Output of a DFT surrogate for materials that may not exist.

At the ML-r2SCAN+rVV10 level, Y₂O₃/TiO₂-doped ZrO₂ glass (19.8 mol% Y₂O₃ and 2.4 mol% TiO₂) (remark: a learned potential made the glass) shows a mass density of 5.39 g/cm³.
At the ML-r2SCAN with HSE06 band edges level, an O monovacancy in Nd₃O₄Cl (Cmcm) (remark: further charges may be stable; 4f levels left out) shows a (0/−) CTL above the VBM of 5.27 eV.
At the ML-r2SCAN level, Ra2N (R-3m) shows a room-temperature resistivity of 72 uOhm cm.
At the ML-r2SCAN level, the (001) surface of Sr2Nb2O7 (P21) (from the bulk band edges) shows a valence band maximum below the vacuum level of 6.33 eV.
At the ML-r2SCAN level, LiAu (Fm3̄m) shows a room-temperature resistivity of 14.2 uOhm cm.
At the ML-r2SCAN+rVV10 level, the Y₆Cs₅ (131) surface (C2/m) shows a vacuum work function of 2.31 eV.
According to ML-HSE06, C₄H₈Mg₂O₈ (P1̄) has an estimated E_gap of 6.94 eV.
At the ML-r2SCAN with HSE06 band edges level, ZrCu₅ deposited on Ge(110) (remark: this method failed a lab check) shows an electron barrier height of 0.43 eV.